However they are worded, all statements below give machine-learned estimates of the named method's results, not calculations or measurements. Some random noise has been added.

The ML-estimated HSE06 data give the pair binding energy (energy of the isolated neutral defects minus that of the neutral pair) for a pair of adjacent defects in ZnSe comprising the Zn vacancy and a single Sc atom replacing Zn as about 2.40 eV.
We report the ML-estimated HSE06 pairing energy (isolated neutral defects minus neutral pair, positive if bound) for bulk 2H-WSe2 with one Pd atom in an interstitial position sitting right next to the F interstitial as about 1.00 eV.
The predicted defect-pair binding energy (all species neutral, positive for attraction) for a complex of a single Ti interstitial and a single Si atom replacing La at nearest-neighbour separation in LaAlO3, using ML-estimated HSE06, is about 5.80 eV.
Our ML-estimated HSE06 estimate of the neutral complex binding energy for the vanadium interstitial paired with H on the Te sublattice at nearest-neighbour distance in zinc-blende ZnTe is 1.8 eV.
We consider the first-neighbour pair formed by the Ru interstitial and one Mo atom in an interstitial position in rutile GeO2, for which the ML-estimated HSE06 neutral binding energy (referenced to the two isolated neutral defects, positive if pairing is favoured) is -0.1 eV.
Within the ML-estimated HSE06 approximation, the pair dissociation energy (energy needed to split the neutral pair into isolated neutral defects) for interstitial Zn and Na substituting for Cu in adjacent positions in the Cu2O (Pn-3m) lattice takes the value 1.10 eV.
We consider substitutional P on the Ga site and a single Ge atom replacing Ga on neighbouring sites in Ga2O3 (C2/m), for which the ML-estimated HSE06 complex binding energy (sum of the two neutral formation energies minus that of the neutral pair) is about -0.1 eV.
The neutral complex binding energy that ML-estimated HSE06 assigns to GaSb (F-43m) containing the As-on-Ga substitution and H occupying one Sb site as nearest neighbours is 2.00 eV.
The ML-estimated HSE06 prediction for the binding energy (energy released when two neutral defects form a neutral pair) of Te occupying one P site next to Mo on the In sublattice in InP (F-43m) is 0.15 eV.
In the case of the first-neighbour pair formed by Co on the Zn sublattice and the Cd-on-Zn substitution in ZnSe, the neutral complex binding energy from ML-estimated HSE06 is about 0.9 eV.
